ML MoTe₂/ZrTe₂
functional: ML-r²SCAN+rVV10
unrelaxed separation energy per unit area: 0.27 J m⁻²

ML GaS/HfSiS
functional: ML-r²SCAN+rVV10
unrelaxed separation energy per unit area: 0.25 J m⁻²

ML MoSSe (S side down)/TiTe₂
functional: ML-r²SCAN+rVV10
unrelaxed separation energy per unit area: 0.28 J m⁻²

ML ZrS₃/Ni(100)
functional: ML-r²SCAN+rVV10
unrelaxed separation energy per unit area: 3.82 J m⁻²

ML PtTe₂/Mo(110)
functional: ML-r²SCAN+rVV10
unrelaxed separation energy per unit area: 1.95 J m⁻²

monolayer PbI2 on Ta2Se
functional: ML-r²SCAN+rVV10
unrelaxed separation energy per unit area: 0.22 J m⁻²

monolayer GaS on NbN(100)
functional: ML-r²SCAN+rVV10
unrelaxed separation energy per unit area: 1.12 J m⁻²

ML α-In₂Se₃ (octahedral In down)/Ru(0001)
functional: ML-r²SCAN+rVV10
unrelaxed separation energy per unit area: 2.13 J m⁻²

ML PdS₂/NiAl(110)
functional: ML-r²SCAN+rVV10
unrelaxed separation energy per unit area: 1.73 J m⁻²

ML MoSSe (S side down)/VSe₂
functional: ML-r²SCAN+rVV10
unrelaxed separation energy per unit area: 0.31 J m⁻²

ML WSi₂N₄/Cr(110)
functional: ML-r²SCAN+rVV10
unrelaxed separation energy per unit area: 0.98 J m⁻²

monolayer antimonene on Nb2CS2
functional: ML-r²SCAN+rVV10
unrelaxed separation energy per unit area: 0.30 J m⁻²

ML InSe/AuIn₂(111)
functional: ML-r²SCAN+rVV10
unrelaxed separation energy per unit area: 0.34 J m⁻²

monolayer PbI2 on Tl(0001)
functional: ML-r²SCAN+rVV10
unrelaxed separation energy per unit area: 0.27 J m⁻²

ML ZrSe₂/TaC(100)
functional: ML-r²SCAN+rVV10
unrelaxed separation energy per unit area: 1.03 J m⁻²

monolayer WSi2N4 on Cu(100)
functional: ML-r²SCAN+rVV10
unrelaxed separation energy per unit area: 0.48 J m⁻²